Ru<sub>4</sub>Ir<sub>6</sub>Co (space group R-3m, rhombohedral) by ML-r2SCAN => ν 0.244
Ru2Pt (space group Cmcm) by ML-r2SCAN => ν 0.288
La3NiP4 (space group C2/m) by ML-r2SCAN => ν 0.268
Pd<sub>4</sub>Ag<sub>3</sub>Co<sub>2</sub> (space group C2/m, monoclinic) by ML-r2SCAN => ν 0.359
Ga<sub>2</sub>Co<sub>3</sub>CuV<sub>2</sub> (space group Pn-3m, cubic) by ML-r2SCAN => ν 0.296
Sc<sub>2</sub>CaS<sub>3</sub> (space group P-3m1, trigonal) by ML-r2SCAN => ν 0.242
NpBi<sub>2</sub>Rb<sub>2</sub>S<sub>6</sub> (space group P-6c2, hexagonal) by ML-r2SCAN+rVV10 => ν 0.278
Sr4Pd3La (space group Pmm2) by ML-r2SCAN => ν 0.297
Rb2Na2Y2Cd5S12 (space group Cmcm) by ML-r2SCAN => ν 0.301
MnNiY<sub>2</sub>O<sub>6</sub> (space group P2<sub>1</sub>/c, monoclinic) by ML-r2SCAN+U => ν 0.290
Sr3Zr2In2Rh2 (space group C2/m) by ML-r2SCAN+rVV10 => ν 0.314
Tc<sub>3</sub>NaCs<sub>6</sub>H<sub>28</sub> (space group P2<sub>1</sub>, monoclinic) by ML-r2SCAN => ν 0.282